Estimates, from a fitted model

# ML-estimated formation enthalpy [eV/atom]
Tb2Sc3IO7: -3.69
B₂BaNa₂O₇Sn: -2.54
Mo3Rh: -0.04
Ba₂LuS₆Sb: -1.69
BaCl₁₁GdLiP: -1.96
Rb2NaAuCl6: -1.48
K₂O₃Ti: -2.69
Ru₀.₈₇Ir₀.₁₃Se₂ (Pa3̄): -0.55
FeH₈O₈Se: -1.09
CCa₂: -0.19
Bi₂Ge₂O₅: -1.45
MnNi₂S: -0.44
Cd₃Hf: -0.09
Bi₂Br₇K: -1.00
Cl₂InTi: -1.35
Hg3BrSe (C2/c): -0.30
La₃Rb: 0.04
STe₂: 0.01
As₅C₂Cl₉: -0.28
Zr5Al6: -0.56
CoSi₃: -0.19
LiS₄Tc: -0.69
C₂Ce₃: -0.45
CRu: 0.11
B₈H₂O₁₃: -2.45
perovskite GaHoO₃: -3.13
AgSe₂: -0.08
Cd₂Yb: -0.35
SrI2(H2O)2: -1.37
MnO₅S₂: -1.53
CCo₃Cu₂Er₃O₁₂: -2.26
NbSi12: -0.09